Q: What does ML-r2SCAN+rVV10 with HSE06 band edges give for a film of BaAg5(0001) on Li2Te(111) (remark: this method failed a lab check)?
A: The n-type Schottky barrier height is 1.1 eV.

Q: What does ML-r2SCAN+rVV10 with HSE06 band edges give for a film of WSi2(110) on ZnFe2O4(111) (remark: this method failed a lab check)?
A: The n-type Schottky barrier height is 1.0 eV.

Task: estimate the ML-r2SCAN+rVV10 with HSE06 band edges result for C2/m Ni3Sn4(20-1) on Ia-3 Lu2O3(110) (remark: this method failed a lab check).
Answer: n-type Schottky barrier height 2.2 eV

Task: estimate the ML-r2SCAN+rVV10 with HSE06 band edges result for a film of Zr(0001) on BaMg2P2(10-11) (remark: this method failed a lab check).
Answer: n-type Schottky barrier height 0.1 eV

Task: estimate the ML-r2SCAN+rVV10 with HSE06 band edges result for a film of TiRu(110) on FeSe2(001) (remark: this method failed a lab check).
Answer: n-type Schottky barrier height 1.1 eV

Q: What does ML-r2SCAN+rVV10 with HSE06 band edges give for a film of Ta(100) on monoclinic Ga2O3(100) (remark: this method failed a lab check)?
A: The n-type Schottky barrier height is 0.0 eV.

Task: estimate the ML-r2SCAN+rVV10 with HSE06 band edges result for a film of Cr5B3(001) on BiO2(001) (remark: this method failed a lab check).
Answer: n-type Schottky barrier height 0.2 eV

Task: estimate the ML-r2SCAN+rVV10 with HSE06 band edges result for a film of Y4C5(010) on BiOF(001) (remark: this method failed a lab check).
Answer: n-type Schottky barrier height 0.6 eV

Task: estimate the ML-r2SCAN+rVV10 with HSE06 band edges result for a film of NiAl(110) on LiCoO2(0001) (remark: this method failed a lab check).
Answer: n-type Schottky barrier height 2.5 eV

Q: What does ML-r2SCAN+rVV10 with HSE06 band edges give for a film of TaAs(001) on CuInTe2(001) (remark: this method failed a lab check)?
A: The n-type Schottky barrier height is 0.7 eV.

Task: estimate the ML-r2SCAN+rVV10 with HSE06 band edges result for a film of Ni3P(101) on Bi2Ti4O11(100) (remark: this method failed a lab check).
Answer: n-type Schottky barrier height 0.7 eV

Task: estimate the ML-r2SCAN+rVV10 with HSE06 band edges result for Im-3m Na(110) on P4mm BaTiO3(210), fit 2 (remark: this method failed a lab check).
Answer: n-type Schottky barrier height 0.0 eV

Task: estimate the ML-r2SCAN+rVV10 with HSE06 band edges result for a film of TbMg(100) on RbO(011) (remark: this method failed a lab check; 4f levels left out).
Answer: n-type Schottky barrier height 2.2 eV

Q: What does ML-r2SCAN+rVV10 with HSE06 band edges give for a film of ErAs(100) on cubic ZnS(110), lattice match 2 (remark: this method failed a lab check; 4f levels left out)?
A: The n-type Schottky barrier height is 1.4 eV.

Task: estimate the ML-r2SCAN+rVV10 with HSE06 band edges result for a film of SiTe2(01-11) on ZnSnF6(01-12) (remark: this method failed a lab check).
Answer: n-type Schottky barrier height 0.1 eV

Q: What does ML-r2SCAN+rVV10 with HSE06 band edges give for a film of NbSe2(0001) on Cu2CdSiS4(010), lattice match 3 (remark: this method failed a lab check)?
A: The n-type Schottky barrier height is 1.7 eV.